These calculated values have been blurred a little, so none is exact

Compound & Space group & System & Functional & Result \\
\hline
β-Ga2O3 & - & complex of interstitial O and substitutional Ti on the Ga site at nearest-neighbour separation & approximate HSE06 & binding energy associated with Ti_Ga(+1) + O_i(+1) → Ti_Ga–O_i(+2) -0.68 eV \\
corundum (Al2O3) & - & nearest-neighbor pair of a Zn_Al substitution and a Ge_Al substitution & approximate HSE06 & binding energy of the complex formed via Ge_Al(-1) + Zn_Al(-1) → Ge_Al–Zn_Al(-2) -0.45 eV \\
4H-SiC & P63mc & complex of Sc occupying one Si site and the O_C substitutional defect at nearest-neighbour separation & approximate HSE06 & binding energy (positive if they attract) (between neutral defects) 4.33 eV \\
rhombohedral LaAlO3 & R-3c & N_O-N_O complex & approximate HSE06 & binding energy for N_O(0) + N_O(+3) → N_O–N_O(+3) 3.58 eV \\